Machine-learning estimates, not calculations

{"formula": "argutite (GeO2)", "case": "complex of substitutional Ag on the Ge sublattice and an As_Ge substitution", "xc": "ML-HSE06", "binding energy associated with Ag_Ge(0) + As_Ge(+1) → Ag_Ge–As_Ge(+1) [eV]": 0.43}
{"formula": "cubic diamond (C)", "case": "interstitial Ni beside Sb on the C site", "xc": "ML-estimated HSE06", "binding energy of the complex formed via Sb_C(+1) + Ni_i(0) → Sb_C–Ni_i(+1) [eV]": 0.23}
{"formula": "TiSi2", "sg": "Fddd", "case": "O migration by the interstitial mechanism, C54", "xc": "ML-predicted r2SCAN", "migration barrier [eV]": 1.05}
{"formula": "rock-salt MgO", "case": "first-neighbour pair formed by an interstitial Li atom and one Lu atom in place of a host Mg atom", "xc": "ML-estimated HSE06", "binding energy (attraction positive) for Lu_Mg(0) + Li_i(+1) + e⁻ → Lu_Mg–Li_i(0) [eV]": 0.55}
{"formula": "monoclinic Ga2O3", "case": "Mo on the Ga sublattice directly beside Ca substituting for Ga", "xc": "estimated HSE06", "reaction energy gain for Ca_Ga(-1) + Mo_Ga(+1) → Ca_Ga–Mo_Ga(0) [eV]": 0.53}
{"formula": "monoclinic HfO2", "sg": "P21/c", "case": "nearest-neighbour pair of P occupying one O site and F occupying one O site", "xc": "ML-estimated HSE06", "remark": "shallow levels aren't counted", "transition level below conduction band (+4/+2) [eV]": 3.56}
{"formula": "alpha-Al2O3", "sg": "R-3c", "case": "Hf-on-Al substitution immediately neighbouring substitutional Sr on the Al site", "xc": "ML-predicted HSE06", "binding energy (positive if they attract) (Fermi level at the valence band's top) [eV]": -0.14}
{"formula": "4H-SiC", "sg": "P63mc", "case": "Re at a site normally held by C paired with an extra Cu atom between lattice sites at nearest-neighbour distance", "xc": "ML-HSE06", "binding energy for Re_C(0) + Cu_i(-1) → Re_C–Cu_i(-1) [eV]": 1.29}
{"formula": "GaP", "sg": "F-43m", "case": "interstitially diffusing Sb carrying total charge +3, zinc-blende", "xc": "estimated r2SCAN", "migration barrier [eV]": 1.63}
{"formula": "wurtzite AlN", "case": "substitutional Zr on the Al site next to the Cr_i defect", "xc": "ML-predicted HSE06", "Fermi-level-dependent binding energy at the conduction band's bottom [eV]": 1.33}
{"formula": "zinc-blende CdTe", "sg": "F-43m", "case": "nearest-neighbor pair of a vacancy on the Cd site and O in place of one Te atom", "xc": "ML-HSE06", "remark": "shallow levels aren't counted", "0/-2 thermodynamic level below the CBM [eV]": 0.91}
{"formula": "beta-Si3N4", "case": "Ca on Si's site next to Ge on Si's site", "xc": "estimated HSE06", "charge-conserving binding energy for Ca_Si(-2) + Ge_Si(-2) → Ca_Si–Ge_Si(-4) [eV]": -1.33}
{"formula": "zinc-blende InP", "case": "Hf in place of one In atom next to a Se atom occupying a P site", "xc": "ML-estimated HSE06", "binding energy for E_F pinned at mid-gap [eV]": -0.44}
{"formula": "α-quartz SiO2", "case": "complex of silver on the silicon site and aluminum on the silicon site", "xc": "ML-estimated HSE06", "binding energy (positive if they attract) (between neutral defects) [eV]": 1.29}
{"formula": "bixbyite In2O3", "sg": "Ia-3", "case": "single La atom replacing In as a nearest neighbour of a single Re atom replacing In", "xc": "ML-predicted HSE06", "remark": "shallow levels aren't counted", "transition level for +3/+2 relative to the VBM [eV]": 1.9}
{"formula": "hafnon, HfSiO4", "case": "Zn_Si-Zn_Si pair", "xc": "surrogate HSE06", "association energy for Zn_Si(0) + Zn_Si(0) → Zn_Si–Zn_Si(0) [eV]": 1.01}
{"formula": "HfZrO4", "sg": "Pc", "case": "substitutional Ti on the Hf sublattice beside substitutional As on the O sublattice, an ordered alloy", "xc": "estimated HSE06", "charge-neutral pair binding energy [eV]": 0.79}
{"formula": "rutile SnO2", "case": "Sc on Sn's site next to interstitial Ni", "xc": "ML-estimated HSE06", "remark": "shallow levels aren't counted", "+1/0 ionization level above the VBM [eV]": 2.48}
{"formula": "rhombohedral LaAlO3", "sg": "R-3c", "case": "1NN complex of a single Cr interstitial with a vacancy on the O sublattice", "xc": "ML-estimated HSE06", "remark": "shallow levels aren't counted", "ε(+6/+5) − E_V [eV]": 0.38}
{"formula": "CaF2", "sg": "Fm-3m", "case": "Sn_int in charge state 0, fluorite-type", "xc": "estimated r2SCAN", "migration enthalpy [eV]": 0.85}
{"formula": "hexagonal La2O3", "case": "complex of a single Al atom replacing La and a single Mg atom replacing La at nearest-neighbour separation", "xc": "ML-HSE06", "binding energy (attraction positive) for Al_La(-1) + Mg_La(-1) → Al_La–Mg_La(-2) [eV]": -0.03}
{"formula": "wurtzite GaN", "sg": "P63mc", "case": "iron atom occupying a gallium site paired with a Cl_i interstitial", "xc": "ML-predicted HSE06", "binding energy (positive if they attract) (between neutral defects) [eV]": 1.02}
{"formula": "zinc-blende GaAs", "sg": "F-43m", "case": "nearest-neighbor pair of substitutional zirconium on the gallium sublattice and a Sc_Ga substitution", "xc": "ML-HSE06", "fixed-charge binding energy (q = +1) [eV]": 0.03}
{"formula": "SrTiO3", "sg": "I4/mcm", "case": "Ge migration by the interstitial mechanism, tetragonal, charge 0", "xc": "ML-estimated r2SCAN", "long-range migration barrier [eV]": 1.13}
{"formula": "WSe2", "case": "interstitial Br atom [-1], bulk 2H", "xc": "ML-HSE06", "energy barrier for diffusion (excluding formation) [eV]": 1.27}
{"formula": "In0.5Ga0.5As, with In and Ga in alternate (001) planes (the real alloy is mostly random)", "case": "complex of a single Ge atom replacing Ga and a single N atom replacing As at nearest-neighbour separation", "xc": "ML-HSE06", "binding energy in the neutral charge state [eV]": -0.09}
{"formula": "c-BN", "case": "P_B-C_i complex", "xc": "ML-estimated HSE06", "charge-conserving binding energy for P_B(0) + C_i(-1) → P_B–C_i(-1) [eV]": 3.82}
{"formula": "BAs", "sg": "F-43m", "case": "Au migration by the interstitial mechanism, zinc-blende, charge +1", "xc": "estimated HSE06", "migration barrier [eV]": 1.02}
{"formula": "ZnTe", "sg": "F-43m", "case": "Lu_Zn-Co_i pair", "xc": "ML-estimated HSE06", "charge-neutral pair binding energy [eV]": 0.71}
{"formula": "garnet Y3Al5O12", "case": "+6 state of Mo on interstitial sites", "xc": "surrogate r2SCAN", "migration energy [eV]": 1.85}
{"formula": "baddeleyite (ZrO2)", "case": "nearest-neighbour configuration of one Fe atom in an interstitial position and an extra Co atom between lattice sites", "xc": "ML-estimated HSE06", "binding energy (positive if they attract) (Co_i(+2) + Fe_i(+2) → Co_i–Fe_i(+4)) [eV]": -0.52}
{"formula": "Ge-I", "case": "Be_i-Li_i complex", "xc": "estimated HSE06", "neutral-state association energy [eV]": 0.51}